Sb₄Ta₂O₁₁ [No. 2], oxygen-site chlorine (ClO) by an ML model of the study of a defect (r2SCAN, against HSE06's band edges) (remark: further charges may be stable) -> defect's formation energy in mid-gap, under the growth that favours it 1.34 eV
P in Ni at 800 K by ML-DFT (r2SCAN) -> free energy of segregation to grain boundaries -1.01 eV
Ga₄SiO₈ [No. 12], gallium-site strontium (SrGa) by ML-r2SCAN with HSE06 band edges (remark: further charges may be stable) -> transition level above valence band (0/-1) 1.45 eV
Pa-3 PdAs2(110) on I4/mmm Ca4P2O(001), fit 2 by ML-r2SCAN+rVV10 with HSE06 band edges (remark: this method failed a lab check) -> electron barrier 1.04 eV